Estimated by a model fitted to DFT

formula; space group; system; method; remark; result
2H-MoS2; P63/mmc; nearest-neighbor pair of an extra, interstitial Co atom and a Zr_Mo substitution; surrogate HSE06; -; binding energy (positive if they attract) (between neutral defects) 2.19 eV
tetragonal SrTiO3; I4/mcm; Ca_Sr-Na_i complex; surrogate HSE06; -; binding energy with the Fermi level at mid-gap -0.03 eV
Sc2O3; -; Ta(Sc) diffusing via V(Sc) [-2], bixbyite; ML-predicted HSE06; -; kinetic barrier to long-range diffusion 3.4 eV
silicon; -; Sb on Si's site next to interstitial Na; ML-HSE06; -; binding energy when E_F lies at the conduction band's bottom -0.05 eV
B3 AlAs; -; Si on Al's site next to interstitial Cr; ML-predicted HSE06; -; binding energy (positive if they attract) (Fermi level at the conduction band's bottom) 0.34 eV
β-Ga2O3; C2/m; substitutional Sc on the Ga site as a nearest neighbour of Sc substituting for Ga; estimated HSE06; -; binding energy (positive if they attract) (Sc_Ga(0) + Sc_Ga(0) → Sc_Ga–Sc_Ga(0)) 0.06 eV
Hf0.5Zr0.5O2 in hafnia's polar orthorhombic form, with Hf and Zr in alternate (001) planes; -; nearest-neighbor pair of substitutional lanthanum on the zirconium sublattice and carbon in place of one zirconium atom; surrogate HSE06; -; complex binding energy with E_F at the conduction band's bottom 0.13 eV
zircon-type ZrSiO4; -; iodine on the oxygen site next to a carbon interstitial; ML-estimated HSE06; -; defect-pair binding energy for I_O(+1) + C_i(-1) → I_O–C_i(0) 1.18 eV
4H-SiC; -; interstitially diffusing Cu with charge 0; surrogate r2SCAN; -; migration barrier 1.22 eV
monoclinic HfO2; P21/c; one Cu atom in place of a host Hf atom directly beside Y substituting for Hf; ML-HSE06; -; binding energy (positive if they attract) (Cu_Hf(-2) + Y_Hf(-1) → Cu_Hf–Y_Hf(-3)) -0.11 eV
wurtzite GaN; P63mc; C_Ga-Ga_i complex; ML-HSE06; shallow levels aren't counted; +4/+2 ionization level above the VBM 0.95 eV
sapphire (Al2O3); -; Hf replacing an Al atom next to a P_Al substitution; estimated HSE06; -; reaction energy gain for Hf_Al(+1) + P_Al(+2) → Hf_Al–P_Al(+3) -0.58 eV